ML estimates for real and hypothetical materials:

InSb(111)A/BaAl$_{2}$O$_{4}$(10$\bar{1}$0) heterojunction, coincidence cell 2 by ML-r2SCAN+rVV10 with HSE06 band edges -> valence offset (film less substrate) 3.66 eV
1L-WSSe (Se side down) in contact with NiTe$_{2}$ by ML-r2SCAN+rVV10 -> unrelaxed work of separation 0.30 J/m²
AlCd$_{2}$AsS$_{2}$ (Cmc2$_{1}$) by ML-HSE06 -> estimated band gap 2.16 eV
Nb$_{6}$Sr$_{4}$Ba$_{3}$O$_{18}$ (I4/mmm) by ML-r2SCAN -> formation energy -3.06 eV/atom
Y$_{8}$La$_{4}$Si$_{3}$C$_{6}$ (P$\bar{4}$2m) by ML-r2SCAN+rVV10 -> bulk modulus 78 GPa
Ti$_{19}$Mg$_{3}$HfTeS$_{36}$ (Pmmn), neutral vacant Te site, Te-rich by ML-r2SCAN -> formation energy 0.63 eV
C$_{10}$H$_{16}$N$_{10}$OS$_{2}$ ($\bar{1}$11) (P$\bar{1}$) by ML-r2SCAN -> ionization energy 5.69 eV
4H-SiC(000$\bar{1}$)–Sc$_{3}$CoC$_{4}$ interface by ML-r2SCAN with HSE06 band edges (remark: this method failed a lab check) -> electron barrier 1.09 eV
amorphous Si77Sc23 oxide by an ML model of a learned potential -> density 2.44 g/cm³
Ba$_{2}$CdSi$_{2}$HgSe$_{8}$ (P$\bar{1}$) by ML-r2SCAN+rVV10 -> hole mass 1.44 m_e
Ca$_{2}$SiO$_{4}$ (001) (P2$_{1}$/c), from the bulk band edges by ML-r2SCAN -> ionization energy 5.19 eV
1L-arsenene in contact with HfTe$_{2}$ by ML-r2SCAN+rVV10 with HSE06 band edges (remark: this method failed a lab check) -> electron barrier 1.27 eV